Q: What does ML-r2SCAN+rVV10 give for amorphous Si59B24Li12Ba5 oxide (remark: a learned potential made the glass)?
A: The gravimetric density is 2.40 g/cc.

Task: estimate the ML-r2SCAN meta-GGA result for ZnPtO$_2$ [P4$_2$/mmc, No. 131] (at T = 300 K).
Answer: isotopically pure κ$_{ph}$ 34 W m-1 K-1

Q: What does ML-RPBE give for the (110) Mn$_2$GaO$_4$ surface [Imma, No. 74]?
A: The RPBE adsorption energy of O is 1.66 eV.

Task: estimate the ML-r2SCAN meta-GGA result for the (110) YCu$_2$AlGe surface [I4mm, No. 107].
Answer: E$_{vac}$ − E$_F$ 3.89 eV